Machine-learning estimates, not calculations

Within ML-estimated r2SCAN+rVV10, PtCoO$_2$ (01-12) deposited on LuTaO$_4$ (010) (remark: this method failed a lab check: work of separation) is found to have a work of separation of 0.84 J/m².
Pnma PtGe(001) on Pm-3m HoHg(110) was studied in ML-estimated r2SCAN+rVV10, where its work of separation equals 2.49 J/m².
P4mm BaTiO3(110) on Cmcm BaPdS2(010) was studied in ML-estimated r2SCAN+rVV10, where its work of separation equals 0.89 J/m².
V (100) deposited on InGaSb$_2$ (001) [zincblende (100)] was studied in ML-estimated r2SCAN+rVV10 (remark: this method failed a lab check: work of separation), where its work of separation equals 2.84 J/m².
Within ML-estimated r2SCAN+rVV10, Fm-3m Au(110) on C2/m HgCdO2(11-1) (remark: this method failed a lab check: work of separation) is found to have a work of separation of 1.11 J/m².
Sr(111) on SrF2(111) (fluorite structure) was studied in ML-estimated r2SCAN+rVV10 (remark: this method failed a lab check: a work of adhesion's change between two substrates), where its work of separation equals 0.49 J/m².
Within ML-estimated r2SCAN+rVV10, PdGa (110) deposited on LaRh$_2$ (111) is found to have a work of separation of 3.06 J/m².
Within ML-estimated r2SCAN+rVV10, LiGa (110) deposited on SiC (110) (F-43m) (remark: this method failed a lab check: work of separation) is found to have a work of separation of 1.92 J/m².
Within ML-estimated r2SCAN+rVV10, TiAl$_3$ (101) deposited on FeAl$_6$ (001) is found to have a work of separation of 3.24 J/m².
Within ML-estimated r2SCAN+rVV10, NaLuS$_2$ (10-14) deposited on Sc$_2$Te$_3$ (001) is found to have a work of separation of 0.49 J/m².
Within ML-estimated r2SCAN+rVV10, PtGe(011) on top of Tl2PtCl6(111) (remark: this method failed a lab check: work of separation) is found to have a work of separation of 0.6 J/m².
P6/mmm YCo5(0001) on I-42d CuPN2(100) was studied in ML-estimated r2SCAN+rVV10 (remark: this method failed a lab check: work of separation), where its work of separation equals 3.41 J/m².
Within ML-estimated r2SCAN+rVV10, ZrMo$_2$ (111) deposited on fcc Co (111) is found to have a work of separation of 4.71 J/m².
Within ML-estimated r2SCAN+rVV10, AlF$_3$ (01-12) deposited on MgO (100) is found to have a work of separation of 0.42 J/m².
Im-3m Nb(110) on Pm-3m MgPd(110) was studied in ML-estimated r2SCAN+rVV10, where its work of separation equals 2.94 J/m².
Pm-3m ThTe(100) on P4/mbm V3B2(110) was studied in ML-estimated r2SCAN+rVV10, where its work of separation equals 4.3 J/m².